ZnMgS (Zn content 18.75%)/HgMgS (Hg content 6.25%) heterojunction (substrate: GaAs(001))
functional: ML-HSE06 + spin-orbit coupling
remark: this method failed a lab check
valence band offset ΔEv (positive if lower in the second layer): -0.03 eV

cubic C(111) covered by cubic Fe(110), fit 3
functional: ML-r2SCAN+rVV10 with HSE06 band edges
remark: this method failed a lab check
n-type SBH: 4.34 eV

a-Si–Al–Zr–O (24.7 at.% Si, 5.8 at.% Al, 3.8 at.% Zr and 65.7 at.% O)
functional: ML-r²SCAN
remark: a learned potential made the glass
static dielectric constant ε0: 5.15

Al2TeS2 (space group Fddd), temperature: 300
functional: ML-r²SCAN
direction-averaged phonon thermal conductivity of the isotopically pure crystal at 300 K from the Boltzmann transport equation with r2SCAN: 3.6 W/m·K

Be-doped Ir at 450 K
functional: ML-r²SCAN
GB segregation free energy: -0.69 eV

CrB/F-terminated diamond(110) Schottky contact
functional: ML-r²SCAN
energy per unit interface area: -1.73 J/m^2

LiK2PO4 (space group P-1)
functional: ML-r²SCAN
predicted band gap: 5.60 eV

Sc3RuC4/F-terminated diamond(110) Schottky contact
functional: ML-r2SCAN with HSE06 band edges
remark: this method failed a lab check
n-type SBH: 1.31 eV

a-Y28.8Bi11.2O60
functional: ML-r2SCAN+rVV10
remark: a learned potential made the glass
mass density ρm: 6.26 g/cm^3

trigonal BaZnO2(10-10) covered by cubic Al(100)
functional: ML-r2SCAN+rVV10 with HSE06 band edges
remark: this method failed a lab check
n-type SBH: 0.77 eV

Ga2Ni7 (space group C2/m), (13-1) surface
functional: ML-PBEsol
γ_surf: 2.07 J/m^2

a-Ti–Si–O–N (24.1 at.% Ti, 9.8 at.% Si, 62.8 at.% O and 3.3 at.% N)
functional: ML-HSE06
remark: a learned potential made the glass
predicted Eg including tail states: 3.63 eV

Os(0001) on Sb2O3(100) (valentinite structure)
functional: ML-r2SCAN+rVV10 with HSE06 band edges
n-type SBH: 1.35 eV

RuOF2 (space group P312)
functional: ML-r2SCAN+rVV10 and HSE06
low-frequency dielectric constant: 12.5

Mo2BiO7 (space group C2/c)
functional: ML-r2SCAN+rVV10
predicted band gap: 0.00 eV

amorphous Ag60Sb29Y11 oxide
functional: ML-r²SCAN
remark: a learned potential made the glass
E_form: -1.66 eV/atom